Properties predicted by machine learning for possibly hypothetical materials (not simulated directly):

* BeZn2AsCl3 in #1: ML-r²SCAN + spin-orbit coupling valence-band spin splitting 1.68 meV
* C17H8Br2O3 in #15: ML-r²SCAN + spin-orbit coupling valence-band spin splitting 0.00 meV
* BHSe2 in #160: ML-r²SCAN + spin-orbit coupling valence-band spin splitting 1.60 meV
* SrZrSiO5 in #15: ML-r²SCAN + spin-orbit coupling valence-band spin splitting 0.00 meV